Machine-learning estimates for possibly hypothetical materials

| Formula | Symmetry | System | Functional | Remark | Result |
|---|---|---|---|---|---|
| MnZnSn | F-43m, No. 216 | (311) surface plane | ML-r2SCAN | - | surface energy 0.89 J/m2 |
| Fe2Ni5P4PdPt2 | Pmm2, No. 25 | - | ML-r2SCAN | - | estimated band gap 0.00 eV |
| Gd3Y20Ho9O48 | P1, No. 1 | - | ML-HSE06 | 4f levels left out | estimated band gap 5.65 eV |
| SrYNi2 | Pmc21, No. 26 | - | ML-r2SCAN | - | plasma frequency 2.63 eV |
| t-ZrO2(001) deposited on cubic Mg2Ge(110), fit 3 | - | - | ML-r2SCAN+rVV10 with HSE06 band edges | - | valence offset (film less substrate) -4.72 eV |
| ZnCa3O7 | Pm, No. 6 | - | ML-r2SCAN | - | bulk modulus 99 GPa |
| amorphous S62Te31Ge7 | - | - | ML-r2SCAN with HSE06's shift | a learned potential made the glass; this method failed a lab check | estimated Tauc gap 1.06 eV |
| SrIr2O5 | C2/m, No. 12 | - | ML-r2SCAN | - | shear modulus 51 GPa |
| Ta3Mo2Os | P-3m1, No. 164 | (0001) surface plane | ML-BEEF-vdW, on RPBE's structures | - | adsorption energy of O by BEEF-vdW -1.98 eV |
| YCdGaS4 | Imma | neutral S vacancy, S-rich | ML-r2SCAN | - | formation energy 2.31 eV |
| ordered Cd0.25Zn0.75Se | P-43m, No. 215 | point defect Al_{Zn} | ML-HSE06 | further charges may be stable | transition level above valence band (+1/0) 2.11 eV |
| Ge(TeO3)2 | P21/c, No. 14 | point defect N_{O} | ML-r2SCAN with HSE06 band edges | further charges may be stable | transition level above valence band (+1/0) 1.28 eV |